Estimates, from a fitted model

# ML-estimated mean atomic volume [Å³]; ML-estimated formation energy [eV/atom]
Cs₂UGe₃S₆: 28.5 -1.07